Pnma YCrO3(100) on Fm-3m K2PtCl6(100) / ML-r2SCAN+rVV10 with HSE06 band edges / VBO (YCrO3 − K2PtCl6) 1.00 eV
scheelite-type barium tungstate (001) with an antimony(0001) overlayer / ML-r2SCAN+rVV10 with HSE06 band edges / n-type Schottky barrier height 2.57 eV
(100) cubic perovskite PaRbO3 surface / ML-DFT-r2SCAN / VBM depth below vacuum 4.28 eV
cobalt disilicide (110) with an AuZn(110) overlayer / ML-r2SCAN+rVV10 (remark: this method failed a lab check) / ideal work of separation (W_sep) 2.82 J/m^2
GdSn2Si2 (space group I4/mmm) / ML-DFT-r2SCAN / ω_p 5.21 eV
Cs3Ge2I4Br3 (space group Immm), Br vacancy / ML-DFT-HSE06 (remark: further charges may be stable) / charge-state transition level (0/+) referenced to the VBM 0.81 eV
In0.375Ga0.625As0.5P0.5/indium phosphide heterojunction, coherently strained to (001)-oriented InP / ML-HSE06+SOC (remark: this method failed a lab check) / VBO (In0.375Ga0.625As0.5P0.5 − InP) 0.38 eV
Ge in Co at 650 K / ML-DFT-r2SCAN / GB segregation free energy -0.32 eV
Y2Mg4Zn2Bi4Se15 (space group R-3) / ML-HSE06 with spin-orbit coupling / estimated band-gap energy 1.55 eV
Zn2AgV (space group P4/mmm) / ML-DFT-r2SCAN / bulk elastic modulus 109 GPa
Sn2TcLi2KBrCl10 (space group I4/mmm) / ML-DFT-HSE06 / estimated band-gap energy 2.19 eV
BaAu2O4(101) with a titanium nitride (100) overlayer / ML-r2SCAN+rVV10 (remark: this method failed a lab check) / ideal work of separation (W_sep) 2.77 J/m^2